Values estimated by a neural network for real and hypothetical materials:

We ran ML-r2SCAN with HSE06 band edges on K at the Sr position in SrHfSi3O9 (space group P-6c2) (remark: further charges may be stable) and found that its E(0/-1) - E_VBM is 1.38 eV.
We ran ML-HSE06 on Mg on Ga's site in GaIn3N4 (space group Pmn21) (remark: further charges may be stable) and found that its E(0/-1) - E_VBM is 0.05 eV.
We ran ML-HSE06 on Sb at the Ge position in Cu2CdGeTe2S2 (space group C2) (remark: further charges may be stable) and found that its E(0/-1) - E_VBM is 0.91 eV.
We ran ML-r2SCAN+rVV10 with HSE06 band edges on Au on Sn's site in SnSe2 (space group P-3m1) (remark: further charges may be stable) and found that its E(0/-1) - E_VBM is 0.82 eV.
We ran ML-r2SCAN with HSE06 band edges on a Pa-on-C antisite in LiPaCS (space group R-3m) (remark: further charges may be stable) and found that its E(0/-1) - E_VBM is 1.21 eV.
When N at the O position in Y3AlO6 (space group Cmc2_1) is calculated with ML-r2SCAN with HSE06 band edges (remark: further charges may be stable), the E(0/-1) - E_VBM is 2.21 eV.
We ran ML-r2SCAN with HSE06 band edges on Nb at the Si position in Ba2ZnSi2O7 (space group C2/c) (remark: further charges may be stable) and found that its E(0/-1) - E_VBM is 5.18 eV.
When a Sb vacancy in MgSb2 (space group P4_32_12) is calculated with ML-HSE06 (remark: further charges may be stable), the E(0/-1) - E_VBM is 0.79 eV.
We ran ML-HSE06 on Zn at the Y position in diyttrium dioxide sulfide (space group P-3m1) (remark: further charges may be stable) and found that its E(0/-1) - E_VBM is 0.46 eV.
When Li at the Zn position in CuZnGaSe3 (space group Cm) is calculated with ML-r2SCAN with HSE06 band edges (remark: further charges may be stable), the E(0/-1) - E_VBM is 0.08 eV.
When Ag vacancy in AgMg2InTe4 (space group I-42m) is calculated with ML-DD-RSH-CAM (remark: further charges may be stable), the E(0/-1) - E_VBM is 0.21 eV.
We ran ML-HSE06 on Mg on Ga's site in CuGa2AsS2 (space group I-4m2) (remark: further charges may be stable) and found that its E(0/-1) - E_VBM is 0.07 eV.
We ran ML-HSE06 on N at the O position in GaAl7O12 (space group R-3) (remark: further charges may be stable) and found that its E(0/-1) - E_VBM is 2.84 eV.
We ran ML-DD-RSH-CAM on a S-on-W antisite in WZrS4 (space group Cmm2) (remark: further charges may be stable) and found that its E(0/-1) - E_VBM is 0.76 eV.
We ran ML-r2SCAN+rVV10 with HSE06 band edges on In at the Cd position in Mg2CdZn2Te5 (space group I-4m2) (remark: further charges may be stable) and found that its E(0/-1) - E_VBM is 2.00 eV.
When Gd on Ca's site in Ca2Si (space group Pnma) is calculated with ML-HSE06 (remark: further charges may be stable; 4f levels left out), the E(0/-1) - E_VBM is 0.84 eV.
When Cl at the O position in P13H20C13O6 (space group Pca2_1) is calculated with ML-r2SCAN+rVV10 with HSE06 band edges (remark: further charges may be stable), the E(0/-1) - E_VBM is 2.50 eV.
When Zr at the Y position in yttrium sesquioxide (space group Ia-3) is calculated with ML-HSE06 (remark: further charges may be stable), the E(0/-1) - E_VBM is 5.34 eV.
When Al at the Zn position in Cu2ZnSiTeS3 (space group Cm) is calculated with ML-HSE06 (remark: further charges may be stable), the E(0/-1) - E_VBM is 1.71 eV.
When Co on Mg's site in MgHg2CdTe4 (space group I-42m) is calculated with ML-r2SCAN+rVV10 with HSE06 band edges (remark: further charges may be stable), the E(0/-1) - E_VBM is 1.22 eV.
When an Al vacancy in Al3Ag4RhS2O6 (space group Pmmn) is calculated with ML-HSE06 (remark: further charges may be stable), the E(0/-1) - E_VBM is 0.57 eV.
We ran ML-r2SCAN+rVV10 with HSE06 band edges on C at the Sb position in Ba2AgSb (space group Fm-3m) (remark: further charges may be stable) and found that its E(0/-1) - E_VBM is 0.19 eV.
When Sb at the Se position in KSmSe2 (space group R-3m) is calculated with ML-r2SCAN+rVV10 with HSE06 band edges (remark: further charges may be stable; 4f levels left out), the E(0/-1) - E_VBM is 1.19 eV.
We ran ML-HSE06 on Mg at the In position in InGaN2 (space group Pmc2_1) (remark: further charges may be stable) and found that its E(0/-1) - E_VBM is 0.06 eV.
When an O-on-Zn antisite in Zn5OS4 (space group I-4m2) is calculated with ML-r2SCAN with HSE06 band edges (remark: further charges may be stable), the E(0/-1) - E_VBM is 1.82 eV.
When N at the Se position in Li2CdGeSe2S2 (space group C2) is calculated with ML-HSE06 (remark: further charges may be stable), the E(0/-1) - E_VBM is 0.96 eV.
When Sb at the Sn position in SrAu2SnSe4 (space group I222) is calculated with ML-HSE06 (remark: further charges may be stable), the E(0/-1) - E_VBM is 0.73 eV.
When interstitial H in CuScO2 (space group R-3m) is calculated with ML-DD-RSH-CAM (remark: further charges may be stable), the E(0/-1) - E_VBM is 2.80 eV.
We ran ML-HSE06 on S at the P position in yttrium pentaphosphide (space group P2_1/m) (remark: further charges may be stable) and found that its E(0/-1) - E_VBM is 0.77 eV.
When a S vacancy in SrPbSiS4 (space group P2_1/m) is calculated with ML-HSE06 (remark: further charges may be stable), the E(0/-1) - E_VBM is 2.94 eV.
When a W vacancy in silver pyrotungstate (space group P-1) is calculated with ML-r2SCAN with HSE06 band edges (remark: further charges may be stable), the E(0/-1) - E_VBM is 0.64 eV.
We ran ML-HSE06 on Nb at the Zr position in ZrMo3O8 (space group P-3m1) (remark: further charges may be stable) and found that its E(0/-1) - E_VBM is 2.36 eV.